formula	space group	method	largest sphere-integrated spin magnetisation [μB]
manganese lanthanum hafnium sulfide (MnLa2HfS6)	R3, rhombohedral	ML-r²SCAN	4.31